1. CaPd (space group Pm-3m): ML-DFT (r2SCAN) (remark: without LO-TO splitting) highest phonon wavenumber at q = 0 (without LO–TO splitting) 162 1/cm
2. monoclinic ordered Y₂Te₀.₅Se₂.₅ (space group C2/m, no. 12): ML-r2SCAN+rVV10 (remark: without LO-TO splitting) highest phonon wavenumber at q = 0 (without LO–TO splitting) 221 1/cm